crystal, symmetry, system, method, defect formation energy [eV]
monoclinic As₃TeSe₆, #11, "neutral selenium vacancy defect (Vac_Se), μ_Se at the Se-rich limit", ML-r²SCAN+rVV10, 0.44